{"compound": "CdIn2Te4", "space_group": "I-4", "system": "Te on In's site", "method": "ML-r²SCAN+rVV10 with HSE06 band edges", "remark": "further charges may be stable", "Ec − ε(0/+) [eV]": 1.0}
{"compound": "Cd₂O₃Zn", "space_group": "Imm2", "system": "dysprosium dopant on a cadmium site (Dy_Cd)", "method": "ML-HSE06", "remark": "further charges may be stable; 4f levels left out", "Ec − ε(0/+) [eV]": 0.0}